Approximate values from a learned model

| Crystal | Method | Remark | Formation energy [eV/atom] |
|---|---|---|---|
| a-Si0.59Sr0.41O1.59 | ML-DFT (r2SCAN) | a learned potential made the glass | -3.11 |
| amorphous silicon tantalum oxynitride (Ta/(Si+Ta) = 0.28, N/(N+O) = 0.12) | ML-DFT (r2SCAN) | a learned potential made the glass | -2.64 |